A fitted model's guesses for materials that may not exist (not simulated directly)

At the ML-r2SCAN+rVV10 level, P63/mmc strontium(10-10) grown on Fm-3m holmium arsenide (100) (remark: this method failed a lab check) shows a work of separation of 0.95 J/m².
According to ML-r²SCAN, LiMgSSi (R-3m, #166) has a bulk modulus of 55 GPa.
At the ML-r2SCAN+rVV10 with HSE06 band edges level, the F-43m zinc sulfide (110)/Fm-3m zirconia(111) heterojunction, fit 2 shows a valence offset (film less substrate) of 1.67 eV.
According to ML-r2SCAN with HSE06 band edges, a F-on-S substitution (F(S)) in AgBHg2S4 (I-4, #82) (in the growth limit that most favours this defect) (remark: further charges may be stable) has a formation energy with Fermi level in mid gap of 0.63 eV.
According to ML-G0W0 with spin-orbit coupling, Sr2BeN2 (I4/mmm) has a predicted band gap of 2.30 eV.
According to ML-r²SCAN, Cu5La2Se10Y3 (Cc, #9) (at a temperature of 300 K) has an isotopically pure lattice thermal conductivity of 0.71 W/(m K).
According to ML-HSE06 + SOC, the interface of SiGe (Ge fraction 0.28125) with SiGe (Ge fraction 0.65625) grown on Si0.40625Ge0.59375(001) (remark: this method failed a lab check) has a hole barrier from the first layer into the second of -0.24 eV.
According to ML-r2SCAN with HSE06 band edges, a native Al interstitial (Al(i)) in AlF3 (P-3c1, #165) (remark: further charges may be stable) has a transition level above valence band (+1/0) of 8.56 eV.
At the ML-r2SCAN on a learned potential's paths level, Ba(i) migration in BaNbNi2O8 (C2/m, #12) (ion charge: 2, path: the easiest) shows a migration barrier of 1.28 eV.
At the ML-r²SCAN level, a solid solution of magnesium in tantalum at a temperature of 750 K shows a free energy of segregation to grain boundaries of -0.63 eV.
At the ML-r2SCAN+rVV10 level, the titanium ditelluride/1L-Bi2Te3 junction shows a unrelaxed work of separation of 0.25 J/m².
According to ML-r2SCAN+rVV10, monolayer WSi2N4 on Fe(110) has a unrelaxed work of separation of 0.44 J/m².